Estimates for ideal, clean interfaces

Cu₃Ge(100) covered by K(110) was studied in surrogate r2SCAN+rVV10, where its work of separation equals 1.05 J/m².

GdGaO₃(110) covered by Pr₂O₂Se(0001) was studied in surrogate r2SCAN+rVV10, where its work of separation equals 1.47 J/m².